Machine-learning estimates, not calculations

We ran ML-predicted HSE06 on Sc on Hf's site next to interstitial Co in monoclinic HfO2 [P21/c] and found that its binding energy (positive if bound) for (Sc_Hf-Co_i)^{1-} from Sc_Hf^{1-} + Co_i^{0} is 0.26 eV.
We ran ML-HSE06 on interstitial vanadium next to a substitutional As dopant in diamond cubic Si and found that its binding energy (positive if bound) for (As_Si-vanadium_i)^{1+} from As_Si^{1+} + vanadium_i^{0} is 0.16 eV.